Estimates for ideal, clean interfaces

ML-r2SCAN+rVV10 run on ScS(100) [Fm-3m]/MgIn2S4(100) [Fd-3m] interface (remark: this method failed a lab check: work of separation) finished: work of separation = 1.1 J/m²
ML-r2SCAN+rVV10 run on Hf5Te4(100) [I4/m]/La2TiO5(001) [Pnma] interface (remark: this method failed a lab check: work of separation) finished: work of separation = 1.7 J/m²
ML-r2SCAN+rVV10 run on VIr3(100) [Pm-3m]/Ru(10-10) [P63/mmc] interface finished: work of separation = 6 J/m²
ML-r2SCAN+rVV10 run on Fm-3m Co2FeAl(110) on Pmmn CuTe(001) finished: work of separation = 1.2 J/m²
ML-r2SCAN+rVV10 run on Sc2C(10-10) [P-3m1]/TaSb2(20-1) [C2/m] interface finished: work of separation = 1.9 J/m²
ML-r2SCAN+rVV10 run on HoTe(100) [Fm-3m]/TiSb2(101) [I4/mcm] interface finished: work of separation = 1.2 J/m²
ML-r2SCAN+rVV10 run on NiSb(10-10) [P63/mmc]/MnIr(110) [P4/mmm] interface finished: work of separation = 2.6 J/m²
ML-r2SCAN+rVV10 run on Pnma TiB(001) on Pm-3m BaZrO3(100) (remark: this method failed a lab check: work of separation) finished: work of separation = 3.3 J/m²
ML-r2SCAN+rVV10 run on NaScO2(0001) [R-3m]/La2Si2O7(011) [P21/c] interface finished: work of separation = 1.8 J/m²
ML-r2SCAN+rVV10 run on orthorhombic perovskite-type CaTiO3(001) with a V(110) overlayer (remark: this method failed a lab check: a work of adhesion's change between two substrates) finished: work of separation = 2.5 J/m²
ML-r2SCAN+rVV10 run on KZnF3(100) [Pm-3m]/InP(110) [F-43m] interface finished: work of separation = 0.7 J/m²
ML-r2SCAN+rVV10 run on Sr3V2O8(0001) [R-3m]/ScPO4(110) [I41/amd] interface finished: work of separation = 1.1 J/m²
ML-r2SCAN+rVV10 run on Fm-3m Pt(100) on Pnma SrNbO3(101) finished: work of separation = 3.3 J/m²
ML-r2SCAN+rVV10 run on As2Se3(010) [P21/c]/RbLuS2(10-14) [R-3m] interface finished: work of separation = 0.4 J/m²
ML-r2SCAN+rVV10 run on fluorite-type CaF2(110) with a Sc(0001) overlayer (remark: this method failed a lab check: a work of adhesion's change between two substrates) finished: work of separation = 1 J/m²
ML-r2SCAN+rVV10 run on Al(110) [Fm-3m]/Sn(101) [I41/amd] interface finished: work of separation = 1.3 J/m²
ML-r2SCAN+rVV10 run on AuZn(100) [Pm-3m]/ZrSi(111) [Cmcm] interface finished: work of separation = 2.4 J/m²
ML-r2SCAN+rVV10 run on Hf5Te4(100) [I4/m]/V2AlC(0001) [P63/mmc] interface finished: work of separation = 2.1 J/m²
ML-r2SCAN+rVV10 run on P63/mmc Ti2InN(0001) on I4/mmm ZrAl3(001) finished: work of separation = 4.1 J/m²
ML-r2SCAN+rVV10 run on NbIr3(111) [Pm-3m]/ScPt3(111) [Pm-3m] interface finished: work of separation = 5.4 J/m²
ML-r2SCAN+rVV10 run on Ta2B(101) [I4/mcm]/VN(100) [Fm-3m] interface finished: work of separation = 4 J/m²
ML-r2SCAN+rVV10 run on Fdd2 Y3Ge5(001) on P6/mmm TaB2(0001) finished: work of separation = 3.5 J/m²
ML-r2SCAN+rVV10 run on KMgF3(110) [Pm-3m]/ZnAl2O4(110) [Fd-3m] interface finished: work of separation = 2.1 J/m²
ML-r2SCAN+rVV10 run on P6/mmm TiB2(10-11) on Fm-3m SnF3(100) (remark: this method failed a lab check: work of separation) finished: work of separation = 1.1 J/m²